All values below are estimates from a machine-learned model of what the named method would give, not calculations or measurements. Some random noise has been added.

With exchange and correlation described by surrogate HSE06, the neutral-state binding energy for monolayer WS2 with the P_W substitutional defect sitting right next to the Ti-on-W substitution is 1.2 eV.
Entry for the 1NN complex of P substituting for Zn with a single Cl atom replacing Se in ZnSe (remark: all defects neutral): surrogate HSE06 defect-defect binding energy = 1.6 eV.
For the nearest-neighbour configuration of Si at a site normally held by S and the Fe_i defect in WS2 (P63/mmc), the surrogate HSE06 pair stabilization energy (energy saved by combining two neutral defects into a neutral complex) is 2.0 eV.
The surrogate r2SCAN result for the bulk-to-interface transfer energy (dopant energy at the best interface site minus that in the semiconductor) of amorphous Sn0.6Zn0.4O1.6 on Si(001) with an extra Cl atom between lattice sites at the interface (remark: an idealized interface; a learned potential made the glass) is about -1.9 eV.
Estimated binding energy (neutral pair relative to its separate neutral parts, positive if bound) for a defect pair in SiGe, ordered as zinc blende (the real alloy is random) with Pt on the Ge sublattice next to B at a site normally held by Ge (surrogate HSE06): about -0.19 eV.
In the surrogate HSE06 description of the first-neighbour pair formed by a substitutional Be atom and Al at a site normally held by Si in silicon (remark: all defects neutral), the defect-defect binding energy is about 0.4 eV.
Within surrogate r2SCAN+rVV10, the relaxed separation work (lower of the values for leaving the impurity on the film or on the substrate) for a layer of Cd(0001) on a substrate of ZrO2(101) (tetragonal zirconia structure) with Mn at a dose of 4.4e14 cm^-2 sandwiched between them (remark: this method failed a lab check: a work of adhesion's change between two substrates) comes to 0.8 J/m2.
Modelling the YB2/Si(001) interface with Zn on the Si sublattice (remark: an idealized interface) with surrogate r2SCAN, one finds that the segregation energy (best interface site versus semiconductor bulk, negative values favour pile-up) is -1.6 eV.
The surrogate HSE06 functional places the binding energy (cost of moving the two defects far apart, all species neutral) for the Cr interstitial and vanadium at an interstitial site on neighbouring sites in θ-Al2O3 at about 2.32 eV.
For the 1NN complex of As on the Ge sublattice with one S atom in place of a host Ge atom in germanium, we find the surrogate HSE06 association energy (energy released on pairing, with all species neutral) to be 1.25 eV.
Our surrogate r2SCAN estimate of the segregation energy (final minus initial energy as the dopant leaves the semiconductor interior for the best interface site) for interstitial W at an interface site in the TiAl/SiGe(110) stack (remark: an idealized interface) is -2.3 eV.
[surrogate r2SCAN] The relaxed work of separation for the Ru(0001)/ε-TaN-type TaN(11-20) interface with C at a dose of 8.6e14 cm^-2 (remark: not checked against measurements) is 2.00 J/m².
We consider the Cr(110)/Pb-ended tetragonal perovskite-type PbTiO3(100) stack with H at an areal density of 10.2 nm^-2 between the layers (remark: this method failed a lab check: a work of adhesion's change between two substrates), for which the surrogate r2SCAN+rVV10 relaxed separation energy per unit area is about 0.74 J/m2.
[surrogate HSE06] The pair binding strength (energy by which the neutral pair lies below its separate neutral constituents) for the Hf-on-Ge substitution paired with the O-on-Si substitution at nearest-neighbour distance in SiGe, ordered as zinc blende (the real alloy is random) is 3.6 eV.
